| Formula | Symmetry | Theory | Remark | Result |
|---|---|---|---|---|
| Th₈Nd₃ | R3̄m, No. 166 | ML-r2SCAN meta-GGA | - | reflectance trough wavelength 626 nm |
| Sr₂OI₂ | Ibam, No. 72 | ML-r2SCAN+rVV10 | - | estimated hydrostatic deformation potential of the gap (dE_g/dlnV) 3.80 eV |
| neptunium trisulfide | Pc, No. 7 | ML-r2SCAN+D4 | - | energy gain of the FM state over the most stable alternative spin configuration -2 meV per magnetic atom |
| MgScCu₂Si₂Bi₂Te₈ | Pmn2₁, No. 31 | ML-r2SCAN meta-GGA | - | largest longitudinal piezoelectric charge coefficient 4.0 pC/N |
| amorphous Fe63Ge37 oxide | - | ML-r2SCAN with HSE06's shift | a learned potential made the glass; this method failed a lab check | real part of the refractive index at 633 nm 1.936 |
| tetragonal Ta₅Ge₃ (110) on Heusler Co₂FeGa (110) | - | ML-r2SCAN+rVV10 | - | Φ(Ta₅Ge₃) − Φ(Co₂FeGa) -0.66 eV |
| MgNaO₂ | Ibam, No. 72 | ML-HSE06 hybrid DFT | - | birefringence δ 0.124 |
| gallium orthoniobate | Cmmm, No. 65 | ML-HSE06 hybrid DFT | - | index of refraction (n) 2.19 |
| Hf₃PN₆ | Cmc2₁, No. 36 | ML-r2SCAN meta-GGA | - | C44 98.7 GPa |
| Hf₁₅Nb | P6̄m2, No. 187 | ML-r2SCAN meta-GGA | - | σ_abs/V for a small spherical nanoparticle in water at λ = 700–1350 nm 4.48 μm²/μm³ |
| La5RhAl4 | P4/mmm | ML-r2SCAN meta-GGA | - | modulus of hydrostatic compression 56 GPa |
| V₂TiB₆ | P6/mmm, No. 191 | ML-r2SCAN meta-GGA | - | maximum ρλ over the transport axes 11.6 ×10⁻¹⁶ Ω m² |